Estimates, from a fitted model

For each compound: ML-estimated total thermal conductivity [W/mK]; ML-estimated heat of formation [eV/atom]; ML-estimated θ_D [K]; ML-estimated bulk modulus [GPa]; ML-estimated hardness [GPa]
Ga0.3Bi1.7Te3, 0.87 -0.22 160 37.7 0.89
Er2Co2Al, 7.8 -0.38 270 95 5.3
Pr2BRu2AsO11, 1.87 -2.34 390 122 8.4
Si4Se9, 4.04 -0.56 150 14.2 0.95
RbI0.06F0.94, 1.50 -2.83 220 26.2 0.286
Co2Se4Hg, 1.51 -0.35 220 79 2.73
MgSnP2, 7.8 -0.42 350 63 4.84
La2WSe2O10, 1.55 -2.35 310 76 3.80
Sr2Er3Mg2 (C2/m, #12), 9.0 -0.05 180 28.7 1.19
Cs0.8Rb0.2MgF3, 1.63 -3.54 320 45.5 2.35
InSi2HO6, 4.76 -2.53 510 79 7.9
KB2S6, 2.36 -0.62 250 17.8 1.98
NaTlMoO3, 1.90 -1.72 260 54 3.51
V4GeTe4, 1.91 -0.49 230 45.6 3.08
ScAsO4, 9.3 -2.58 580 175 8.8
ZrCuIn, 16.5 -0.37 330 103 5.2
In0.95Bi0.05, 26.3 -0.03 120 40.9 0.52
CoCuC2N4, 6.2 0.25 380 75 5.2
P4/nmm SrFPdBiS3, 1.00 -1.40 220 52 1.90
SiAgH3O, 1.18 -0.56 260 22.1 2.14
NAs, 19.2 0.16 350 49.9 4.31
KGd(TeO4)2, 2.78 -1.92 320 76 4.45
Cd0.11Mn0.89Te, 1.58 -0.53 180 36.6 1.25